Predictions of a model fitted to DFT.

Calculations on NaTaSe2O [Cmcm] with ML-r2SCAN+rVV10 yield a hole mass of 0.5 m_e.

With ML-r²SCAN, we obtain for BaAg2GeBr8 [P2/m] a hole mass of 1.5 m_e.

Calculations on Cs8I5Br3 [R-3m] with ML-r2SCAN+rVV10 yield a hole mass of 4 m_e.

Calculations on barium niobium arsenide (Ba5NbAs5) [Pbcm] with ML-r²SCAN yield a hole mass of 1.7 m_e.